Task: estimate the ML-r2SCAN meta-GGA result for ScTiRhAu (space group #38).
Answer: predicted bandgap energy 0.0 eV

Task: estimate the ML-r2SCAN+rVV10 result for Cs5HI4 (space group #83).
Answer: predicted bandgap energy 3.4 eV

Task: estimate the ML model of a dielectric-dependent hybrid with spin–orbit coupling result for the PbTiO3/BaZrxTi1−xO3 (x = 0.25) interface on KNb0.5Sb0.5O3(001) (remark: this method failed a lab check).
Answer: hole barrier from PbTiO3 into BaZr0.25Ti0.75O3 1.1 eV

Q: What does an ML model of the study of adsorption in HSE06+D4 (starting from r2SCAN's structures) give for the Al18Fe6Sn4GeB3(116) surface (space group #115)?
A: The ΔE_ads of O (HSE06-D4) is -1.8 eV.

Task: estimate the ML-r2SCAN meta-GGA result for Mg3NiAu2 (space group Cmcm).
Answer: ΔH_f -0.4 eV atom⁻¹

Q: What does ML-r2SCAN with HSE06 band edges give for a substitutional S impurity at the O site in ScNbO4 (space group #13) (remark: further charges may be stable)?
A: The charge-state transition level (1-/0) referenced to the VBM is 4.5 eV.

Task: estimate the ML-r2SCAN meta-GGA result for HfV2O7 (space group #4).
Answer: ΔH_f -2.9 eV atom⁻¹

Q: What does ML-r2SCAN meta-GGA give for the ZnNi2Si2(105) surface (space group #139)?
A: The work function Φ is 4.6 eV.